Machine-learning estimates, not calculations

Al2O3 (space group R-3c), interstitial Cr diffusion, corundum, net charge 0
functional: surrogate HSE06
migration barrier: 3.15 eV

InGaZnO4 (space group P2/m), Mg_Ga–Be_In, ordered alloy
functional: ML-HSE06
binding energy (positive if they attract) (Be_In(-1) + Mg_Ga(-1) → Be_In–Mg_Ga(-2)): -0.2 eV

3C-SiC (space group F-43m), interstitial Cl next to interstitial Mn
functional: ML-predicted HSE06
binding energy (positive if they attract) (Cl_i(+1) + Mn_i(+1) → Cl_i–Mn_i(+2)): 0.69 eV

polar orthorhombic HfO2 (space group Pca21), Ni_i–N_O
functional: ML-HSE06
binding energy (positive if they attract) (Fermi level at mid-gap): 0.69 eV

cubic Y2O3, Se_O–N_O
functional: ML-HSE06
binding energy (positive if they attract) (N_O(+4) + Se_O(+2) → N_O–Se_O(+6)): -0.65 eV

zinc-blende Si0.5Ge0.5 (space group F-43m), H_i–N_Ge, ordered alloy
functional: ML-HSE06
binding energy (positive if they attract) (N_Ge(0) + H_i(-1) → N_Ge–H_i(-1)): 1.43 eV

C (space group Fd-3m), migration of the Ca_C–V_C pair, diamond-cubic, net charge 0
functional: ML-r2SCAN
migration barrier: 9.2 eV

wurtzite AlN (space group P63mc), Hf on Al's site next to interstitial O
functional: ML-HSE06
binding energy (positive if they attract) (Hf_Al(+1) + O_i(-2) → Hf_Al–O_i(-1)): 1.99 eV